Machine-learning estimates, not calculations

| crystal | case | theory | remark | charge-state transition level (3-/4-) referenced to the VBM [eV] |
|---|---|---|---|---|
| m-HfO2 | (W_Hf + O_Hf) complex | estimated HSE | shallow levels aren't counted | 4.63 |